Machine-learning estimates, not calculations

With estimated HSE06, we obtain for an extra Mn atom between lattice sites immediately neighbouring a single Nb atom replacing Hf in HfO2 [Pca21] (remark: shallow levels aren't counted) a ε(+6/+5) above the valence band maximum of 0.83 eV.

With surrogate HSE06, we obtain for interstitial Cr atoms with charge +3 in InP (zinc-blende) an activation energy for migration of 1.48 eV.

Calculations on the nearest-neighbour pair of P substituting for O and a single C atom replacing Al in alpha-Al2O3 [R-3c] with ML-predicted HSE06 yield a charge-neutral pair binding energy of 5.03 eV.

With ML-HSE06, we obtain for a Ga_i interstitial beside a K atom occupying a Ga site in wurtzite GaN [P63mc] (remark: shallow levels aren't counted) a ε(+2/+1) referenced to the valence band edge of 0.38 eV.

Calculations on Mn on the Ga sublattice next to one Li atom in place of a host Ga atom in monoclinic Ga2O3 with ML-HSE06 yield a binding energy associated with Li_Ga(-2) + Mn_Ga(-1) → Li_Ga–Mn_Ga(-3) of -0.87 eV.

Calculations on substitutional La on the Al site and Ta at a site normally held by Al side by side in wurtzite AlN with ML-estimated HSE06 yield a complex binding energy with E_F at mid-gap of 0.26 eV.

With estimated HSE06, we obtain for one O atom in an interstitial position and Zn substituting for La side by side in hexagonal La2O3 (remark: shallow levels aren't counted) a location of ε(0/-1) above the valence band edge of 1.15 eV.

With ML-estimated HSE06, we obtain for P on O's site next to Si on Hf's site in HfZrO4 [Pc] (an ordered alloy) (remark: shallow levels aren't counted) a transition level above valence band (+7/+5) of 1.33 eV.

Calculations on a single C atom replacing Si in the first coordination shell of Be on the Ge sublattice in zinc-blende SiGe [F-43m] (an ordered alloy) with ML-estimated HSE06 yield a stabilization energy of the pair in Be_Ge(-2) + C_Si(0) → Be_Ge–C_Si(-2) of -0.07 eV.

With surrogate r2SCAN, we obtain for Si hopping via vacancies in CaF2 [Fm-3m] (fluorite-type, on Ca's site, paired with a vacancy of Ca, charge 0) a hopping barrier for long-range diffusion of 2.1 eV.

Calculations on a Be interstitial beside a Li atom occupying a Ga site in InGaZnO4 [P2/m] (an ordered alloy) with estimated HSE06 yield a binding energy (attraction positive) for Li_Ga(-1) + Be_i(+2) → Li_Ga–Be_i(+1) of 1.91 eV.

With ML-HSE06, we obtain for the Sn_W-K_i complex in 2H-WS2 a charge-conserving binding energy for Sn_W(-2) + K_i(+1) → Sn_W–K_i(-1) of 0.99 eV.

Calculations on the +4 state of the Ta interstitial in ZnS [F-43m] (zinc-blende) with ML-predicted r2SCAN yield a diffusion barrier of 1.62 eV.

With ML-predicted HSE06, we obtain for As on Ga's site next to F on As's site in zinc-blende GaAs (remark: shallow levels aren't counted) a (+2/0) level measured from the valence band maximum of 0.54 eV.

Calculations on the 1NN complex of the V_P defect with a vacancy on the P sublattice in cubic GaP with ML-estimated HSE06 yield an equilibrium binding energy at the conduction band's bottom of 0.05 eV.

Calculations on Li at a site normally held by Si immediately neighbouring a single Hf atom replacing Si in α-quartz SiO2 with ML-HSE06 (remark: shallow levels aren't counted) yield a ε(-2/-3) above the valence band maximum of 4.51 eV.